Values estimated by a neural network for possibly hypothetical materials (not first-principles results):

HgCd$_{3}$Te$_{4}$ in No. 115, $\mathrm{La_{Hg}}$ center by ML-hybrid DFT (HSE06) (remark: further charges may be stable) → charge-state transition level (0/+1) referenced to the VBM 1.10 eV
AgPd2Se4 in Fd-3m, (210) surface by ML-DFT (r2SCAN) → surface energy σ 0.56 J/m2
Ba4Bi2Se in I4mm, interstitial Bi, in the growth that favours it most by ML-r2SCAN+rVV10 with HSE06 band edges (remark: further charges may be stable) → E$_{form}$ (E$_{F}$ at midgap) 1.09 eV
bismuth telluride iodide (BiTeI) in No. 166 by ML-r2SCAN+rVV10 → hole effective mass 0.80 mₑ